Estimates, from a fitted model

Columns: ML-estimated elastic constant c44 [gigapascals]; ML-estimated Debye θ [K]
NaFeCl3, 10.0 224
NaSrBrCl2, 11.5 218
Gd0.26Hf0.74, 41.6 218
GeB2Mo5, 163 484
GeAl2 (space group P63/mmc), 28.5 361
Sb2.09As1.91, 39.8 236
F2, 1.66 157
Zn(LiO)2, 50.1 585
Al0.64Si0.36, 30.9 455
HfNbCu2Rh, 72 286
Al2Br7I6K3Pt, 5.4 111
Mn0.57Sn3.43, 27.2 207
K2PdBr6, 8.9 142
W3Si, 139 435
Zr3Rh, 30.1 214
W3Sb5.03Te1.97, 61 253